Q: What does ML-r2SCAN+rVV10 give for a (201̄)-oriented surface of CdPSe₂S (C2/m)?
A: The ionization potential (IP) is 5.86 eV.

Task: estimate the ML-DFT-r2SCAN result for Tl₂GeTeO₆ (R3).
Answer: formation energy from the elements -1.28 eV/atom